These calculated values have been blurred a little, so none is exact

approximate HSE06 run on 4H-CSi, (Cl_C + N_C) complex finished: (0/1+) donor level above the valence band = 2.79 eV
approximate HSE06 run on α-Al2O3 [R-3c], C on Al's site next to a vacancy of Al (remark: v_Al can rearrange into a lower defect) finished: pairing energy for C_Al• + V_Al× -> (C_Al-V_Al)• (energy cost of separating the pair) = 1.75 eV